B7FeS3Sc8Te21 (space group Pm) by ML-r²SCAN+D4 → formation energy -0.72 eV/atom
BaO4TiZn (space group Cm) by ML-r²SCAN → me* 2.21 m_e
Cr6LaN (space group P4mm), (103) facet by ML-RPBE → ΔE_H (RPBE) -0.80 eV
CuSnY (space group P63/mmc), (10-12) facet by ML-r²SCAN → work function 3.70 eV